Values estimated by a neural network.

[ML-r²SCAN+rVV10 with HSE06 band edges] F-43m ZnS(110) on Pm-3m BaSnO3(110): valence band offset ΔEv (positive if lower in the substrate) = 1.94 eV
[ML-r²SCAN+rVV10 with HSE06 band edges] P42/nmc HfO2(100) on R-3 ZnPtF6(01-12): valence band offset ΔEv (positive if lower in the substrate) = 1.78 eV